Learned estimates of DFT results for real and hypothetical materials

Formula  Space group  Theory  Remark  Result
amorphous W72Fe18P10 oxide  -  ML-r2SCAN+rVV10  a learned potential made the glass  average bond length 1.86 Å
GaCO3  P-31m  ML-r2SCAN  -  clamped-ion polarisability 5.6 Å³ per formula unit
NbTi2Y3N6  C2/m  ML-r2SCAN  -  interband imaginary permittivity ε″ at 1.5 eV 7
WN2  P-6m2  ML-r2SCAN  -  hole effective mass along [001] 0.4 m_e
Zn2Ag5Ga3  P-4m2  ML-r2SCAN  -  reflectivity at 550 nm 79 %
TiSc2SrS6  R-3  ML-r2SCAN shifted to the HSE06 gap  -  ordinary-ray index of refraction at a wavelength of 589 nm 3.3
Gd3Al5O12  Ia-3d  ML-r2SCAN+rVV10  -  energy separation ΔE to the next valence band 0.00 eV
ordered K0.5Na0.5C  Pnma  ML-r2SCAN shifted to the HSE06 gap  -  estimated absorption edge offset above Eg 0.30 eV